ML-r²SCAN+rVV10 gives the Rh(001)/Y2SiO5(−111) (X2 oxyorthosilicate structure) interface (remark: this method failed a lab check) an interfacial work of separation of 1.4 J/m².
ML-r²SCAN gives neutral Vac_C in monoclinic C6GaHf8Si in No. 8 (C-rich) a defect formation energy of 2.2 eV.